Within ML-r2SCAN+rVV10 with HSE06 band edges, the single-layer GaS/Mo(111) interface (remark: this method failed a lab check) is found to have an n-type barrier height of 1.00 eV. Within ML-r2SCAN+rVV10, trigonal KAs4Te7 [P-3m1, trigonal] is found to have a predicted bandgap of 0.00 eV. rhombohedral LiSrPbReO6 [R3, rhombohedral] was studied in ML-DFT-r2SCAN, where its incompressibility equals 77 GPa. Within ML-DFT-r2SCAN, Ru4CuN2 [Cmcm] is found to have a ρ(300 K) of 47 micro-ohm cm. the a-SiO2/a-HfO2 heterostructure with a ternary oxide interlayer of 75 cation% Lu and 25 cation% Ce was studied in ML-DFT-r2SCAN (remark: a learned potential made the glass; this method failed a lab check; the HfO2 is largely crystalline), where its Vt shift equals -0.321 V. the InxAl1−xAs (x = 0.4375)–HgxZn1−xS (x = 0.6875) heterointerface on a (001) GaAs0.75Sb0.25 substrate was studied in ML-HSE06+SOC (remark: this method failed a lab check), where its conduction band offset ΔEc (positive if lower in In0.4375Al0.5625As) equals -1.16 eV. tetragonal HgHI [P4/nmm, tetragonal] was studied in ML-DFT-r2SCAN, where its electron band mass equals 0.273 m0. the (011) monoclinic YMnFeB6 surface [C2/m, monoclinic] was studied in ML-DFT-r2SCAN, where its workfunction equals 4.01 eV.